Estimates, from a fitted model

Columns: ML-estimated energy gap [electron volts]; ML-estimated volume modulus [GPa]
K₆Li₂La₂Zn₆O₁₃ is 3.83 74
Cs₃.₉₅Rb₀.₀₅PbBr₆ is 3.94 10
AlBi(SeO3)3 is 4.16 39
Rb₂AgIBr₂ is 3.35 16
PNa2I3O11 is 3.93 33
Pr₂CoSbO₆ [P2₁/c] is 2.02 160
LiTaSe₂O₇ is 4.41 41
GaN₀.₇P₀.₃ is 2.20 150